ML-r2SCAN predicts that triclinic Ca16 Cu8 O23 [P$\bar{1}$] has a DOS effective mass m$_d$* of the conduction band of 5.9 m_0.
ML-r2SCAN gives trigonal As1 Mg1 Nb1 O6 [P$\bar{3}$1c] a DOS effective mass m$_d$* of the conduction band of 1.34 m_0.
ML-r²SCAN+rVV10 gives monoclinic tantalum pentafluoride [C2/m] a DOS effective mass m$_d$* of the conduction band of 6.1 m_0.
ML-r²SCAN+rVV10 gives triclinic C$_{15}$H$_{12}$N$_4$Ga [P$\bar{1}$] a DOS effective mass m$_d$* of the conduction band of 6.3 m_0.